Learned estimates of DFT results for known or invented materials (not calculations).

[ML-r2SCAN+rVV10] In4Se3 [Pnnm]: direction-averaged phonon thermal conductivity of the isotopically pure crystal at room temperature from the Boltzmann transport equation with r2SCAN = 0.77 W/m·K